Machine-learning estimates, not calculations

When Cmcm ZrGe₂(010) covered by Pm3̄n Mo₃Ge(100) is calculated with ML-estimated r2SCAN+rVV10, the work of separation is 3.3 J m-2.

When C2/m AlNbO₄(001) covered by P6₃/mmc Ta₂AlC(0001) is calculated with ML-estimated r2SCAN+rVV10 (remark: this method failed a lab check: work of separation), the work of separation is 2.3 J m-2.

We ran ML-estimated r2SCAN+rVV10 on Pm-3m HfRu(100) on Pm-3m ZrRh3(100) and found that its work of separation is 5.7 J m-2.

When P4/mbm Hf₃Ge₂(110) covered by Pm3̄m YAg(110) is calculated with ML-estimated r2SCAN+rVV10, the work of separation is 3.2 J m-2.

When Fm3̄m Li₂S(110) covered by Fm3̄m Mg₂Sn(111) is calculated with ML-estimated r2SCAN+rVV10, the work of separation is 0.8 J m-2.

We ran ML-estimated r2SCAN+rVV10 on I4/mmm Ba₂PbO₄(001) covered by Imm2 Cu₂SnTe₃(010) (remark: this method failed a lab check: work of separation) and found that its work of separation is 0.6 J m-2.

We ran ML-estimated r2SCAN+rVV10 on P4/mmm TiAl(101) on Pm-3m PrMg(100) and found that its work of separation is 2.2 J m-2.

We ran ML-estimated r2SCAN+rVV10 on Fm3̄m Be₂C(111) covered by P6/mmm AlB₂(0001) (remark: this method failed a lab check: work of separation) and found that its work of separation is 1.7 J m-2.

We ran ML-estimated r2SCAN+rVV10 on Fm3̄m Ni(110) covered by P6̄m2 MoC(112̄0) and found that its work of separation is 3.8 J m-2.

We ran ML-estimated r2SCAN+rVV10 on Pm3̄m Ba₃SnO(110) covered by Cmcm CaAg(001) and found that its work of separation is 0.8 J m-2.

When Pnma CoB(001) covered by Pbcn Mo₂C(010) is calculated with ML-estimated r2SCAN+rVV10, the work of separation is 4.8 J m-2.

When F4̄3m BeS(110) covered by Pm3̄m LaMg(110) is calculated with ML-estimated r2SCAN+rVV10 (remark: this method failed a lab check: work of separation), the work of separation is 1 J m-2.

When P4̄m2 Ga₂AsP(100) [zincblende (110)] covered by Pm3̄m Pd₃Sn(110) is calculated with ML-estimated r2SCAN+rVV10 (remark: this method failed a lab check: work of separation), the work of separation is 2.2 J m-2.

We ran ML-estimated r2SCAN+rVV10 on I4/mmm SrO₂(001) covered by Immm LiC(011) and found that its work of separation is 0.8 J m-2.

We ran ML-estimated r2SCAN+rVV10 on R3̄c IrF₃(101̄4) covered by C2/c Cu₆Sn₅(100) (remark: this method failed a lab check: work of separation) and found that its work of separation is 2.8 J m-2.

When P4₁2₁2 TeO₂(100) covered by Pnma TiSi(210) is calculated with ML-estimated r2SCAN+rVV10 (remark: this method failed a lab check: work of separation), the work of separation is 1.2 J m-2.

When F4̄3m VFeSb(100) covered by Fm3̄m Au(100) is calculated with ML-estimated r2SCAN+rVV10 (remark: this method failed a lab check: work of separation), the work of separation is 2.7 J m-2.

We ran ML-estimated r2SCAN+rVV10 on I4/mcm W₅Si₃(110) covered by Fm3̄m Ir(110) and found that its work of separation is 5.6 J m-2.

We ran ML-estimated r2SCAN+rVV10 on Pnnm OsP₂(001) covered by P6₃mc AlN(101̄0) and found that its work of separation is 2.9 J m-2.

When the interface between Ir(111) and MnP-type PtSi(011) is calculated with ML-estimated r2SCAN+rVV10 (remark: this method has passed no lab check, and failed one on pairs that react), the work of separation is 3.6 J m-2.

We ran ML-estimated r2SCAN+rVV10 on Fm3̄m Cs₂GeF₆(111) covered by P3̄m1 Sb₂Te(0001) (remark: this method failed a lab check: work of separation) and found that its work of separation is 0.2 J m-2.

When Pm3̄m ZrIr₃(100) covered by I4/m Ti₅Se₄(110) is calculated with ML-estimated r2SCAN+rVV10, the work of separation is 2.7 J m-2.

We ran ML-estimated r2SCAN+rVV10 on F-43m SiGe(110) on Pm-3m LaAlO3(110) and found that its work of separation is 2 J m-2.

When Pnma IrSi(011) on P4/mmm MnGa(001) is calculated with ML-estimated r2SCAN+rVV10, the work of separation is 3.6 J m-2.

We ran ML-estimated r2SCAN+rVV10 on P6₃/mmc Cr₂AlC(101̄0) covered by I4/mcm W₂B(211) and found that its work of separation is 3.2 J m-2.

When F4̄3m BeSe(110) covered by Pa3̄ MgSe₂(110) is calculated with ML-estimated r2SCAN+rVV10, the work of separation is 0.5 J m-2.

We ran ML-estimated r2SCAN+rVV10 on P6₃mc BeO(0001)A covered by P6₃/mmc Ti₂AlC(0001) (remark: this method failed a lab check: work of separation) and found that its work of separation is 3.1 J m-2.

We ran ML-estimated r2SCAN+rVV10 on Fd3̄m La₂Sn₂O₇(100) covered by I4̄2d ZnGeP₂(100) and found that its work of separation is 2.9 J m-2.

When the interface between Ca(111) and rock salt-type ZrC(110) is calculated with ML-estimated r2SCAN+rVV10 (remark: this method has passed no lab check, and failed one on pairs that react), the work of separation is 2.7 J m-2.

When Pnnm CaCl2(100) on P63/mmc SrAgP(10-10) is calculated with ML-estimated r2SCAN+rVV10, the work of separation is 0.3 J m-2.

When R3̄c LaAlO₃(011̄2) covered by Pm3̄n Nb₃Te(100) is calculated with ML-estimated r2SCAN+rVV10 (remark: this method failed a lab check: work of separation), the work of separation is 2.3 J m-2.

We ran ML-estimated r2SCAN+rVV10 on Pna2₁ CdP₂(100) covered by Fm3̄m CdO(100) and found that its work of separation is 0.8 J m-2.